Q: What does ML-r2SCAN give for the Zr₅Si₂(421̄) surface (C2/c, no. 15)?
A: The surface energy is 1.92 J/m².

Q: What does ML-RPBE give for the Hf₆FePb₂(202̄1) surface (P6̄2m, no. 189)?
A: The adsorption energy of H by RPBE is -1.09 eV.

Task: estimate the ML-HSE06 result for RbIn₃GeSb₂ (Pnnm, no. 58).
Answer: energy of formation -0.23 eV per atom

Q: What does ML-r2SCAN give for amorphous Zr₂₃.₃Si₅.₃Hf₄.₇O₆₆.₇ (remark: a learned potential made the glass)?
A: The static dielectric constant is 19.2.

Q: What does ML-r²SCAN+rVV10 give for amorphous YSiTeSe (atomic ratio Y:Si:Te:Se = 14:28:53:5) (remark: a learned potential made the glass)?
A: The density is 4.48 g/cm³.

Task: estimate the ML-r2SCAN result for KNa₂Au₂ (P4₂/mnm, no. 136).
Answer: resistivity at 300 K 30.0 μΩ cm

Task: estimate the ML-r²SCAN+rVV10 with HSE06 band edges result for Pd(111) on MgO(110) (rock salt structure).
Answer: electron barrier 3.62 eV

Q: What does ML-r2SCAN give for CaCu₂GeSe₄ (I4̄2m, no. 121)?
A: The mean lattice thermal conductivity with one isotope of each element at 300 K by the Boltzmann equation in r2SCAN is 1.08 W/(m K).